formula	space group	system	functional	ionisation energy [eV]
dicalcium stannate	Pccn	(110) slab	ML-r²SCAN	4.82